Values estimated by a neural network for known or invented materials.

With ML-DFT-r2SCAN, we obtain for a Ca3Ni/a-Al2O3 stack (remark: a learned potential made the glass; this method failed a lab check) an effective work function of 3.26 eV.
Calculations on the ML MoTe2/a-Si2Ta2O9 interface with ML-r2SCAN with hybrid band edges (remark: a learned potential made the glass; this method failed a lab check) yield an electron barrier of 0.72 eV.
With ML-r2SCAN with HSE06 band edges, we obtain for a PdH/Ge(100) stack (remark: this method failed a lab check) an electron barrier of 0.59 eV.
Calculations on an Yb3Si5/InAs(100) stack with ML-DFT-r2SCAN yield an interface energy of 0.32 J/m².
Calculations on the GaN/a-Tb0.6In0.4O1.5 interface with ML-r2SCAN with hybrid band edges (remark: a learned potential made the glass; this method failed a lab check; 4f levels left out) yield an electron barrier of -0.26 eV.
With ML-DFT-r2SCAN, we obtain for a crystalline OsWC2/a-Al2O3 stack, with 2 interfacial O atoms per nm² (remark: a learned potential made the glass; this method failed a lab check) an effective work function of 5.12 eV.
Calculations on RhPtGe2 [R-3] with ML-DFT-r2SCAN yield an energy of formation of -0.50 eV per atom.
With ML-r2SCAN+rVV10 with HSE06 band edges, we obtain for Zn_Ga in ordered Ga0.75Al0.25Sb [P-43m] (remark: further charges may be stable) a transition level above valence band (0/-1) of 0.00 eV.
Calculations on melt-quenched amorphous Hf0.47Y0.32Ta0.21O1.94 with ML-r2SCAN with HSE06's shift (remark: a learned potential made the glass; this method failed a lab check) yield a predicted Tauc gap of 5.07 eV.
With ML-r2SCAN+rVV10, we obtain for melt-quenched amorphous Al0.72Si0.22B0.06O1.61 (remark: a learned potential made the glass) a Young's modulus of 124 GPa.
With ML-r2SCAN+rVV10, we obtain for Fm-3m CoSi2(110) on P63/mmc AuSn(0001) (remark: this method failed a lab check) a work of separation of 2.20 J/m².
Calculations on the Si/a-Ta0.9La0.1O1.75N0.44 interface with ML-r2SCAN with hybrid band edges (remark: a learned potential made the glass; this method failed a lab check) yield an electron barrier of 0.45 eV.
With ML-DFT-HSE06, we obtain for NdIn3Co4S4O6 [I4/mmm] (remark: 4f levels left out) a predicted band gap of 1.96 eV.
With ML-r2SCAN+U, we obtain for SrCo2(RuO4)2 [P-3] a bulk modulus of 65 GPa.
Calculations on an Y3Co7Ni2(11-23) slab [R-3m] with ML-DFT-r2SCAN yield a surface energy of 1.85 J/m².
With ML-DFT-r2SCAN, we obtain for a Ba2Pt3(0001) slab [R-3m] a work function of 2.20 eV.
With ML-DFT-r2SCAN, we obtain for LaRhPtAu [Pmmm] a plasma frequency of 4.44 eV.
With ML-r2SCAN+rVV10 with HSE06 band edges, we obtain for In_Cd in ordered Mg0.25Cd0.5Zn0.25Te [I-4] (remark: further charges may be stable) a transition level above valence band (0/-1) of 1.94 eV.
Calculations on Ca4Zn15Hg6S25 [P212121] with ML-r2SCAN+D4 yield a static permittivity of 12.2.
With ML-r2SCAN+rVV10 with HSE06 band edges, we obtain for a RuGa2(111)/AlInAs2(112) [zincblende (110)] heterostructure a valence offset (film less substrate) of 1.07 eV.
Calculations on the Sn_Ag + Ag_Sn antisite pair in La2Ag3Sn2 [C2/m] (charge: 0) with ML-DFT-r2SCAN yield an energy to exchange two nearby atoms of 0.56 eV.
With ML-r2SCAN+rVV10 with HSE06 band edges, we obtain for P63/mmc CrSb(10-10) on Fm-3m NaBr(100) (remark: this method failed a lab check) an electron barrier of 2.87 eV.
With ML-DFT-r2SCAN, we obtain for a-Al0.76B0.13Ni0.11 (remark: a learned potential made the glass; the modulus is about 15% above a fully relaxed glass's) a Young's modulus of 106 GPa.
Calculations on a Ba3Fe2O6(101) slab [I4/mmm] with ML-r2SCAN+U yield an ionization potential of 4.29 eV.
With ML-HSE06+SOC, we obtain for InxGa1−xSb (x = 0.5)/InxAl1−xAs (x = 0.375) on In0.3125Al0.6875Sb(001) (remark: this method failed a lab check) a hole barrier from the first layer into the second of 0.55 eV.
With ML-DFT-r2SCAN, we obtain for CaZnSi2P4 [I-4] (temperature: 300) a mean lattice thermal conductivity with one isotope of each element at 300 K by the Boltzmann equation in r2SCAN of 3.02 W/(m K).
Calculations on TlErS2(0001) on a TaON(100) substrate with ML-r2SCAN+rVV10 (remark: this method failed a lab check) yield a work of separation of 0.25 J/m².
With ML-r2SCAN+rVV10 with HSE06 band edges, we obtain for a CdZnTe2(100) [zincblende (110)]/GaAs(100) heterostructure, lattice match 2 a valence offset (film less substrate) of -0.14 eV.
Calculations on AlBi2Sb9O27 [P21/m] (for T = 300 K) with ML-DFT-r2SCAN yield an isotopically pure lattice thermal conductivity of 4.5 W/(m K).
With ML-r2SCAN+U, we obtain for CaNiGeO4 [Imma] (remark: without LO-TO splitting) a top optical phonon of 745 cm⁻¹.
Calculations on an ordered Si0.3Sn0.2Ge1.5Mo(010) slab [C2/c] with ML-DFT-r2SCAN yield a surface energy of 1.43 J/m².
With ML-DFT-r2SCAN, we obtain for a Fe3Pd2Au2(103) slab [I4/mmm] a surface energy of 1.58 J/m².